The following values are all machine-learning estimates of the named functional's results, rather than calculations or measurements. Some random noise has been added.

Estimated pair binding energy (energy of the isolated neutral defects minus that of the neutral pair) for a pair of adjacent defects in fluorite CaF2 comprising an empty F lattice site and the Co_Ca substitutional defect (estimated HSE06): about 0.4 eV.
The estimated HSE06 value of the neutral-state binding energy for Re occupying one Al site and an extra Pt atom between lattice sites on neighbouring sites in rhombohedral LaAlO3 is 1.6 eV.
The estimated HSE06 result for the neutral-pair binding energy (positive when the pair is more stable than its separate neutral parts) of the nearest-neighbour configuration of an interstitial Ag atom and substitutional N on the As site in BAs (F-43m) is 2.8 eV.
The estimated HSE06 data give the binding energy (cost of moving the two defects far apart, all species neutral) for the Ta_i defect and interstitial Ni on neighbouring sites in In0.5Ga0.5As, with In and Ga in alternate (001) planes (the real alloy is mostly random) as 1.4 eV.
The entry for the Mn_Zn substitutional defect and one C atom in an interstitial position side by side in zinc-blende ZnSe records the estimated HSE06 neutral-pair binding energy as 3.43 eV.
Density functional theory with estimated HSE06 puts the pair dissociation energy (energy needed to split the neutral pair into isolated neutral defects) for the nearest-neighbour pair of Sb substituting for B and the Cr_i defect in bulk hexagonal BN at about 1.4 eV.
Checked the estimated HSE06 pairing energy (isolated neutral defects minus neutral pair, positive if bound) for Te substituting for O adjacent to the Pt-on-Y substitution in Y2O3 (Ia-3) and got 2.38 eV.
The entry for a single Au atom replacing Ge paired with Co at a site normally held by Ge at nearest-neighbour distance in GeO2 (P3121) records the estimated HSE06 binding energy (cost of moving the two defects far apart, all species neutral) as 1.9 eV.
We report the estimated HSE06 association energy (energy released on pairing, with all species neutral) for a single vanadium interstitial directly beside an interstitial Li atom in ZrO2 (P21/c) as 0.60 eV.
Note on Fe at a site normally held by W adjacent to one Te atom in place of a host S atom in monolayer WS2: pair dissociation energy (energy needed to split the neutral pair into isolated neutral defects) with estimated HSE06 is 0.8 eV.
This section concerns bulk 2H-WSe2 with the Nb-on-W substitution sitting right next to the Hf-on-W substitution, whose binding energy (energy released when two neutral defects form a neutral pair) in estimated HSE06 is 0.24 eV.
